# ML estimates (not calculations)

amorphous Ta72Ni16Ge12 oxide by ML-r2SCAN+rVV10 (remark: a learned potential made the glass) -> formation energy -2.77 eV/atom
Er2Ga3Co12Ge9 (P6/mmm) by ML-DFT-r2SCAN -> resistivity at 300 K 24.8 μΩ cm
La2ZrAg (P4/mmm), (101) surface by ML-DFT-r2SCAN -> work function 2.99 eV
WMoRhPt (Pmmm) by ML-DFT-r2SCAN -> shear modulus 174 GPa
Fe4Ni3Au (P4/nbm) by ML-DFT-r2SCAN -> formation energy -0.01 eV/atom
a-SiO2/a-HfO2 (oxide layer: 75% Pb + 25% Pm) by ML-DFT-r2SCAN (remark: a learned potential made the glass; this method failed a lab check; the HfO2 is largely crystalline) -> threshold shift -0.829 V
HgBeTe2 (P4_2/m) by ML-r2SCAN+rVV10 -> formation energy -0.21 eV/atom
Ba4InGa (P4/mmm), (001) surface by an ML model of the study of adsorption in HSE06 (starting from r2SCAN's structures) -> adsorption energy of COOH by HSE06 -1.77 eV
P-3m1 Sc2C(0001) on I-43d Sc4C3(100) by ML-r2SCAN+rVV10 with HSE06 band edges (remark: this method failed a lab check) -> electron barrier 0.65 eV
Po2S3O (P2_1), niobium substitutional on polonium by ML-r2SCAN with HSE06 band edges (remark: further charges may be stable) -> transition level above valence band (+1/0) 1.40 eV
Se46Ge22Sb16Sc16 glass by ML-r2SCAN+rVV10 (remark: a learned potential made the glass) -> formation energy -0.53 eV/atom
Tl3La2BiS6 (Pc), (10-2) surface, from the bulk band edges by ML-r2SCAN+rVV10 -> ionization potential 4.84 eV
Si0.76P0.24O1.24N0.58 glass by ML-r2SCAN+rVV10 (remark: a learned potential made the glass) -> Young's modulus 110 GPa
SrMg2O3 (Immm) by ML-r2SCANh -> electronic permittivity 3.17
ZnCdS (Zn fraction 0.8125)/HgO heterojunction, coherently strained to (110)-oriented GaAs by ML-HSE06+SOC (remark: this method failed a lab check) -> hole barrier from the first layer into the second -0.82 eV
TlSnSe3 (P-1) by ML-DFT-r2SCAN -> static dielectric constant 22.9